Rough figures, taken from calculations and perturbed at random

formula & space group & system & functional & remark & result \\
\hline
Ru & P63/mmc & Mn hopping via vacancies, hcp, on Ru's site, paired with a vacancy of Ru & approximate r2SCAN & - & migration barrier (in all three dimensions) 2.34 eV \\
Cu2O & Pn-3m & +1 state of B interstitial, cuprite & approximate r2SCAN & The r2SCAN search in the smaller supercell gave a path whose top lies 0.4 eV above this path's highest saddle in that same cell; At the lowest form or the saddle a carrier is only weakly bound, and spreads over much of the supercell; The lowest form's or the saddle's largest moves, in the smaller cell and then in HSE06, add up to over 0.8 Å, so HSE06's value is less sure & hopping barrier for long-range diffusion (in all three dimensions) 1.3 eV \\
Al2O3 & C2/m & Co(i) in charge state 0, θ-phase, unpaired electrons: 1 & approximate HSE06 & - & activation energy for migration (along [0 1 0]) 0 eV \\
ZrN & Fm-3m & manganese hopping via vacancies, rock-salt, on Zr's site, paired with a vacancy of Zr & approximate r2SCAN & The lowest form has the vacancy as far from the guest as the definition allows, so they may repel, and be kept together only by the definition & migration barrier (in all three dimensions) 3.78 eV \\
GaP & F-43m & Pd atom at an interstitial site in the 0 charge state, zinc-blende & approximate r2SCAN & - & migration barrier (in all three dimensions) 0.34 eV \\
zinc-blende ZnSe & - & Al_i [+1] & approximate HSE06 & - & activation energy for migration (in all three dimensions) 0.68 eV \\
CaF2 & - & Cr interstitial in charge state +3, fluorite-type, unpaired electrons: 3 & approximate HSE06 & - & diffusion barrier (in all three dimensions) 1.83 eV \\
Ge & - & interstitial In [+1], diamond-cubic & approximate HSE06 & - & migration barrier (in all three dimensions) 1.06 eV \\
SnO2 & P42/mnm & Hf_Sn + V_Sn complex in the -4 charge state, rutile & approximate r2SCAN & r2SCAN's barrier changed by -0.36 eV from the smaller supercell to the larger, so it may not be converged in the cell's size & migration barrier (along [0 0 1]) 3 eV \\
bixbyite Y2O3 & - & Na(i)^+1 & approximate r2SCAN & - & hopping barrier for long-range diffusion (in all three dimensions) 1.33 eV \\
HfZrO4 & Pc & mobile interstitial H, q = -1, ordered ferroelectric & approximate HSE06 & - & rate-limiting migration barrier (along [0 0 1]) 0.59 eV \\
zinc-blende AlAs & - & interstitial Ga atoms in charge state +1 & approximate r2SCAN & - & kinetic barrier to long-range diffusion (in all three dimensions) 1.48 eV \\
orthorhombic Si2N2O & - & interstitially diffusing Ni in charge state +1, unpaired electrons: 1 & approximate HSE06 & - & kinetic barrier to long-range diffusion (along [0 0 1]) 0.1 eV \\